Calculated results with some random noise added

Calculations on La in interstitial configuration [+3] in SiGe (F-43m) (ordered zinc-blende) with approximate HSE06 (remark: In r2SCAN, at the highest saddle, a mostly empty level lies below the host's valence edge, so the defect may not quite hold this charge there; At the highest saddle the closed shell isn't the lowest electronic state) yield a migration energy (in all three dimensions) of 1.24 eV.
With approximate HSE06, we obtain for a nearest-neighbor pair of N in place of one O atom and Mg at an Al site in rhombohedral LaAlO3 (R-3c) a binding energy (positive if they attract) (Mg_Al(-1) + N_O(+3) → Mg_Al–N_O(+2)) of 0.5 eV.